Predictions of a model fitted to DFT (not simulated directly).

When triclinic C8Li20N14Ni (space group P-1, #2) is calculated with ML-r²SCAN+rVV10 shifted to the HSE06 gap, the static refractive index n(0) is 1.91.